Approximate values: calculated results with some random noise added.

Property: max. ETS over solute jumps; system: C migration by the vacancy mechanism in BN (F-43m, zinc-blende, on N's site, paired with a vacancy of N, charge 0); approximate HSE value: 7.3 eV.
Checked the approximate r²SCAN max. ETS over solute jumps for the Si–vacancy pair moving on the In sublattice in bixbyite In2O3 (Ia-3, doubly negative) and got about 1.48 eV.
Method: approximate HSE; property: max. ETS over solute jumps; structure: the N–vacancy pair moving on the O sublattice in corundum Al2O3 (R-3c, singly negative) (remark: At the highest saddle the closed shell isn't the lowest electronic state); value: about 4.52 eV.
For the max. ETS over solute jumps of the Mg–vacancy pair moving on the Ti sublattice in rocksalt TiC (Fm-3m) (remark: The search reached its limit of time before it had tried every likely hop, so a lower path is likelier than usual; In r2SCAN the search met a form with two or more host atoms on other elements' sites, 3.7 eV under the path's top; The C atoms round a vacancy of Ti can bond to each other in many ways, of which a search meets only some), approximate r²SCAN yields about 4.4 eV.
For C migration by the vacancy mechanism in MgO (Fm-3m, rock-salt, on O's site, paired with a vacancy of O, charge 0, unpaired electrons: 2) (remark: If the spin changes on the way, to 0 unpaired electrons, the barrier in r2SCAN could be as low as 3.45 eV; If the spin changes on the way, to 0 unpaired electrons, the barrier in HSE06 could be as low as 3.22 eV), the max. ETS over solute jumps at the approximate r²SCAN level of theory is 2.59 eV.
The short answer is that the approximate r²SCAN max. ETS over solute jumps for the Ni–vacancy pair moving on the Ca sublattice in fluorite-type CaF2 (Fm-3m, doubly negative, unpaired electrons: 2) is about 1.55 eV.
The max. ETS over solute jumps that approximate r²SCAN assigns to the Sc–vacancy pair moving on the Y sublattice in bixbyite Y2O3 (Ia-3, triply negative) is 2.86 eV.
For the Se–vacancy pair moving on the S sublattice in bulk 2H-MoS2 (P63/mmc, net charge 0) (remark: At the highest saddle the closed shell isn't the lowest electronic state; If the spin changes on the way, to 2 unpaired electrons, the barrier in r2SCAN could be as low as 2.49 eV; If the spin changes on the way, to 2 unpaired electrons, the barrier in HSE06 could be as low as 2.41 eV), approximate r²SCAN gives the max. ETS over solute jumps as 2.61 eV.
Result for the Cr–vacancy pair moving on the Zr sublattice in rocksalt ZrN (Fm-3m) (remark: The lowest form has the vacancy as far from the guest as the definition allows, so they may repel, and be kept together only by the definition), approximate r²SCAN level, max. ETS over solute jumps: about 1.58 eV.
In this work, the max. ETS over solute jumps for the Zr–vacancy pair moving on the Ti sublattice in hcp Ti (P63/mmc) at the approximate r²SCAN level is about 0.38 eV.
Result for N migration by the vacancy mechanism in Si (Fd-3m, diamond-cubic, on Si's site, paired with a vacancy of Si, charge 0, unpaired electrons: 1) (remark: The program warned of excitonic_instability at the lowest form or on the highest hop, so an electronic state may not be the lowest), approximate r²SCAN level, max. ETS over solute jumps: 3.0 eV.
We consider the O–vacancy pair moving on the C sublattice in 4H-SiC (P63mc, doubly positive), for which the approximate HSE max. ETS over solute jumps is about 2.91 eV.
Within the approximate HSE approximation, the max. ETS over solute jumps for the Fe–vacancy pair moving on the B sublattice in zincblende BAs (F-43m, triply negative, unpaired electrons: 1) (remark: If the spin changes on the way, to 3 unpaired electrons, the barrier in r2SCAN could be as low as 2.51 eV; In HSE06 the form with 3 unpaired electrons is 0.38 eV lower, and its own barrier is 2.86 eV; In r2SCAN, in the smaller cell, this record's own spin lies at only 2.30 eV at the highest saddle of the path with 3 unpaired electrons) takes the value about 0.9 eV.
